Task: estimate the ML-DFT-r2SCAN result for the (100) surface of Ti5AlSb2 [I4/mcm].
Answer: E_surf 1.58 J m-2